Q: What does ML-r²SCAN+rVV10 give for CoAl (110) on top of V-terminated 211 MAX-type V2AlC (0001) (remark: this method failed a lab check)?
A: The ideal work of separation (W_sep) is 4.99 J/m^2.

Task: estimate the ML-r²SCAN+rVV10 result for Li (110) on top of Co-terminated FeSi-type CoSi (111) (remark: this method failed a lab check).
Answer: ideal work of separation (W_sep) 2.42 J/m^2

Task: estimate the ML-r²SCAN+rVV10 result for Au(111) on VC(110) (rock salt structure) (remark: this method failed a lab check).
Answer: ideal work of separation (W_sep) 2.70 J/m^2

Q: What does ML-r²SCAN+rVV10 give for CuAu(101) on LaB6(111) (calcium hexaboride structure) (remark: this method failed a lab check)?
A: The ideal work of separation (W_sep) is 1.77 J/m^2.

Task: estimate the ML-r²SCAN+rVV10 result for Bi(0001) on CaF2(111) (fluorite structure) (remark: this method failed a lab check).
Answer: ideal work of separation (W_sep) 0.20 J/m^2

Q: What does ML-r²SCAN+rVV10 give for Ir (001) on top of V-terminated aluminium diboride-type VB2 (0001) (remark: this method failed a lab check)?
A: The ideal work of separation (W_sep) is 6.59 J/m^2.

Task: estimate the ML-r²SCAN+rVV10 result for NiAl (110) on top of TiSi2 (010) (C54 type) (remark: this method failed a lab check).
Answer: ideal work of separation (W_sep) 2.88 J/m^2

Task: estimate the ML-r²SCAN+rVV10 result for Ag (001) on top of spinel-type ZnAl2O4 (001) (remark: this method failed a lab check).
Answer: ideal work of separation (W_sep) 0.75 J/m^2

Q: What does ML-r²SCAN+rVV10 give for TiN(001) on BiOCl(001) (matlockite structure) (remark: this method failed a lab check)?
A: The ideal work of separation (W_sep) is 0.47 J/m^2.

Q: What does ML-r²SCAN+rVV10 give for Co (0001) on top of TiAl-terminated antiperovskite-type Ti3AlC (111) (remark: this method failed a lab check)?
A: The ideal work of separation (W_sep) is 4.93 J/m^2.

Task: estimate the ML-r²SCAN+rVV10 result for RuAl (110) on top of Fe2P-type Pd2Si (10−11) (remark: this method failed a lab check).
Answer: ideal work of separation (W_sep) 3.18 J/m^2

Q: What does ML-r²SCAN+rVV10 give for Pd (111) on top of CuAl2-type Ni2B (101) (remark: this method failed a lab check)?
A: The ideal work of separation (W_sep) is 4.07 J/m^2.